In1 Mg2 Mo1 O6 (P1)
functional: ML-r2SCAN+U
hole mass: 7.7 m_e

barium tellurite (BaTeO<sub>3</sub>) (C2)
functional: ML-DFT (r2SCAN)
hole mass: 4.5 m_e

Y2Sc4S9 (P-3c1)
functional: ML-r2SCAN+rVV10
hole mass: 0.86 m_e

Br1 Cl1 F1 H1 Rb4 (P-1)
functional: ML-r2SCAN+rVV10
hole mass: 13.7 m_e

Na1 Rh1 S2 (P-3m1)
functional: ML-r2SCAN+rVV10, without spin-orbit coupling, averaged at 300 K, over all directions
mean hole mass: 1.77 mₑ

Cd1 O6 Pb2 U1 (C2/c)
functional: ML-DFT (r2SCAN)
hole mass: 2.29 m_e

C2 Cu1 In2 O6 (C2/m)
functional: ML-DFT (r2SCAN)
hole mass: 2.15 m_e

C2H2ClN3Zn (P21/c)
functional: ML-r2SCAN+rVV10
hole mass: 9.4 m_e

As2 Ca4 Hg3 Na4 Sb4 (I-4)
functional: ML-r2SCAN+rVV10
hole mass: 0.39 m_e

Mg1 S4 Sn1 Tl2 (I-42m)
functional: ML-r2SCAN+rVV10
hole mass: 0.62 m_e

Am1 O4 V1 (P2/c)
functional: ML-DFT (r2SCAN)
hole mass: 7.2 m_e

Cs2Be2S3 (C2/c)
functional: ML-r2SCAN, averaged at 300 K, over all directions
mean hole mass: 2.64 mₑ